film of R-3m PtCoO2 (0001) on P-4m2 InGaSb2 (112) [zincblende (110)]; ML-r2SCAN+rVV10 with HSE06 band edges (remark: this method failed a lab check); ΦBn -0.02 eV
bilayer AuI; ML-r2SCAN+rVV10 (remark: this method failed a lab check); reversible work of separation per unit interface area 0.262 J m-2
non-crystalline Te-La-Sb (35 at.% La and 17 at.% Sb, balance Te); ML-DFT (r2SCAN) (remark: a learned potential made the glass); static dielectric constant ε0 26.3
amorphous Sb28Ge10Sn8Se54; ML-r2SCAN+rVV10 (remark: a learned potential made the glass); formation energy E_f -0.18 eV/atom
Ni5AlGe [P4/mmm]; ML-DFT (r2SCAN); bulk modulus B 186 GPa
tetragonal CoBaGe [I41md, no. 109], (112) surface; ML-DFT (r2SCAN); γ_surf 0.62 J m-2
Al0.25Ga0.75Sb/GaSb on a (001) AlSb substrate; ML-HSE06 + spin-orbit coupling (remark: this method failed a lab check); valence-band offset (Al0.25Ga0.75Sb minus GaSb) -0.13 eV
CuS/ZnO (000-1) interface; ML-r2SCAN with HSE06 band edges (remark: this method failed a lab check); ΦBn 1.25 eV